Surrogate-model predictions

Calculations on the KCl(100)/MgH$_2$(110) interface with surrogate r2SCAN+rVV10 yield a work of separation of 0.28 J/m². Calculations on the TaGe$_2$(10$\bar{1}$0)/Rh$_2$S$_3$(010) interface with surrogate r2SCAN+rVV10 (remark: this method failed a lab check: work of separation) yield a work of separation of 2.45 J/m². With surrogate r2SCAN+rVV10, we obtain for the In(101)/MgTiO$_3$(0001) interface (remark: this method failed a lab check: work of separation) a work of separation of 0.63 J/m². Calculations on the CeO$_2$(111)–Au(111) interface with surrogate r2SCAN+rVV10 (remark: this method failed a lab check: a work of adhesion's change between two substrates) yield a work of separation of 0.67 J/m². Calculations on the YB$_4$(100)/Ru(10$\bar{1}$0) interface with surrogate r2SCAN+rVV10 yield a work of separation of 3.4 J/m². With surrogate r2SCAN+rVV10, we obtain for R32 Ni3S2(10-11) on Fm-3m Th(100) a work of separation of 3.01 J/m². With surrogate r2SCAN+rVV10, we obtain for F-43m BP(110) on Cmcm La3TaO7(001) a work of separation of 0.87 J/m². Calculations on Ce(111) on C(001) (diamond structure) with surrogate r2SCAN+rVV10 (remark: this method failed its lab check) yield a work of separation of 3.73 J/m².